compound & symmetry & theory & result \\
\hline
CuGeO3 & Pnma & ML-r2SCAN+U & phonon free energy F$_{ph}$(1000 K) -186 meV/atom \\
La$_{4}$PdBi & Cmmm, orthorhombic & ML-DFT (r2SCAN) & bulk modulus B 44 GPa \\
Mn$_{3}$Ga$_{2}$O$_{8}$ & C2/m, monoclinic & ML-r2SCAN+U & Pugh's ductility index (B/G) 2.21 \\
LaPd$_{4}$B & P6/mmm, hexagonal & ML-DFT (r2SCAN) & bulk resistivity × electron mean free path 20.0 ×10⁻¹⁶ Ω m² \\